compound & space group & method & remark & result \\
\hline
Cu$_{3}$Zn(10$\bar{1}$0) & P6$_{3}$/mmc & ML-r2SCAN & - & adsorption energy of NH3 by r2SCAN -0.63 eV \\
largely disordered PtY deposited on a-HfSiO$_{4}$ & - & ML-r2SCAN & a learned potential made the glass; this method failed a lab check & effective work function 3.73 eV \\